Estimates for ideal, clean interfaces

Task: estimate the ML-r2SCAN+rVV10 result for NbIr3(111) (Pm-3m) on top of YP(100) (Fm-3m).
Answer: work of separation 2.7 J/m²

Task: estimate the ML-r2SCAN+rVV10 result for Im-3m Li(110) on I4/mcm Mo2B(001).
Answer: work of separation 2.3 J/m²

Task: estimate the ML-r2SCAN+rVV10 result for P63/mmc Er(0001) on P63/mmc Tl(10-10).
Answer: work of separation 1.9 J/m²

Q: What does ML-r2SCAN+rVV10 give for HfW2(100) (Fd-3m) on top of TiH2(101) (I4/mmm)?
A: The work of separation is 3.3 J/m².

Task: estimate the ML-r2SCAN+rVV10 result for Ni2Ge(100) (Pnma) on top of TiSi(110) (Pnma).
Answer: work of separation 3.1 J/m²

Task: estimate the ML-r2SCAN+rVV10 result for VTc(100) (Pm-3m) on top of Fe2B(101) (I4/mcm).
Answer: work of separation 4.9 J/m²

Task: estimate the ML-r2SCAN+rVV10 result for Cr2AlC(0001) (P6_3/mmc) on top of HfTe3(001) (P2_1/m).
Answer: work of separation 2 J/m²

Task: estimate the ML-r2SCAN+rVV10 result for P63/mcm Hf5Ge3(10-11) on Fm-3m Au(110).
Answer: work of separation 3.7 J/m²

Task: estimate the ML-r2SCAN+rVV10 result for MgNb2O6(100) (Pbcn) on top of CuBS2(103) (I-42d).
Answer: work of separation 0.8 J/m²

Q: What does ML-r2SCAN+rVV10 give for RuP2(010) (Pnnm) on top of SrAu2O4(110) (I4_1/a)?
A: The work of separation is 2.6 J/m².

Q: What does ML-r2SCAN+rVV10 give for ThN(100) (Fm-3m) on top of Ta3S2(010) (Aem2)?
A: The work of separation is 1.5 J/m².

Q: What does ML-r2SCAN+rVV10 give for Pt(110) (Fm-3m) on top of TmIn3(100) (Pm-3m)?
A: The work of separation is 4.2 J/m².

Q: What does ML-r2SCAN+rVV10 give for La(111) deposited on Si-ended W5Si3(110) (W5Si3 type) (remark: this method has passed no lab check, and failed one on pairs that react)?
A: The work of separation is 2.7 J/m².

Q: What does ML-r2SCAN+rVV10 give for TiAl3(101) (I4/mmm) on top of LaBi(100) (Fm-3m)?
A: The work of separation is 1.5 J/m².

Task: estimate the ML-r2SCAN+rVV10 result for Ru(0001) (P6_3/mmc) on top of BaS3(100) (P-42_1m) (remark: this method failed a lab check: work of separation).
Answer: work of separation 2.9 J/m²

Task: estimate the ML-r2SCAN+rVV10 result for Cd(0001) (P6_3/mmc) on top of LaMg(111) (Pm-3m).
Answer: work of separation 1.8 J/m²